Please note that all values here are machine-learned estimates of the indicated method's results, not actual calculations or measurements. Some random noise has been added.

In the ML-estimated HSE06 description of one P atom in place of a host Ge atom adjacent to a single Ru atom replacing Ge in germanium, the binding energy (neutral pair relative to its separate neutral parts, positive if bound) is about 1.6 eV.
Density functional theory with ML-estimated HSE06 puts the interstitial trapping energy for a single Ta interstitial bound to a vacancy decorated with two P on adjacent substitutional sites in germanium (remark: all defects neutral) at 3.6 eV.
Evaluating the interstitial detachment energy (cost of moving the added interstitial far from the cluster, all species neutral) for the complex formed when an interstitial Ni atom joins a vacancy decorated with two Sn on adjacent substitutional sites in Si (Fd-3m) with ML-estimated HSE06 gives 2.57 eV.
Result for the nearest-neighbour configuration of Mn on the Si sublattice and Fe occupying one Si site in SiGe, ML-estimated HSE06 level, binding energy (separated minus paired, all defects neutral): about 0.7 eV.
The pair binding energy (neutral charge states, negative if unbound) for B at an interstitial site with the Cl_Si substitutional defect as its nearest neighbour in Si, according to ML-estimated HSE06, is 3.67 eV.
For SiGe (F-43m) containing a single Sn atom replacing Ge and Ag at a site normally held by Si as nearest neighbours, the pair stabilization energy (energy saved by combining two neutral defects into a neutral complex) expected from ML-estimated HSE06 is 0.2 eV.
For the neutral-pair binding energy of Li on the Ge sublattice next to substitutional La on the Si site in SiGe (F-43m), ML-estimated HSE06 yields about 3.1 eV.
Question: For a single AsSb2V defect in Si (remark: all defects neutral), what is the overall binding energy in ML-estimated HSE06? Answer: 5.2 eV.
